Estimates, from a fitted model

# ML-estimated electrical resistivity [μΩ cm]; ML-estimated melting point [K]
TbHPb 72 1300
Cr<sub>2</sub>Cu<sub>3</sub> 28.0 1300
LuNi2B2O (space group I4/mmm) 46.7 1900
Rh<sub>3</sub>Tl<sub>2</sub>Se<sub>2</sub> 103 1100
Ti3C 94 2100
YZn<sub>2</sub>Sn 26.0 1300
Sn4Sb3 38.3 640
LaInGe<sub>2</sub> 62 1200
V<sub>2</sub>Ga<sub>3</sub>Ir (space group P6<sub>3</sub>/mmc, No. 194) 192 1500
La(Sb3Li)4 109 910
B2CFe2Ho 93 2000
Hf<sub>2</sub>SeO 138 2300
Ca<sub>5</sub>MnSn<sub>3</sub> 165 1400
LaRh<sub>2</sub>P<sub>2</sub> 94 1900
Mo<sub>0.92</sub>W<sub>0.08</sub>C<sub>1.007</sub> 21.7 2900
Cd(BiTa3)2 100 1800
OSi<sub>2</sub>Ti<sub>4</sub> 85 2100
Rh<sub>3</sub>Se<sub>4</sub> 183 1300
KBa<sub>3</sub>N 182 770
SrCr<sub>2</sub>Sb<sub>2</sub> 55 1400
SrCoRh<sub>3</sub> 55 1500
B<sub>13</sub>Al<sub>2</sub> 10.0 1700
YbZn<sub>6</sub>Fe<sub>6</sub> 52 1200
CrNiGa 92 1400
Y<sub>6</sub>IrTe<sub>2</sub> 203 1800
TaNiSb 126 1600
FePtO<sub>2</sub> 9.4 1700
AlRh<sub>8</sub> 9.4 2000
AsPt3 141 1300
LuPbAl 42.7 1400
CaNdO<sub>2</sub> 26.0 2400
NbNiAs 218 1700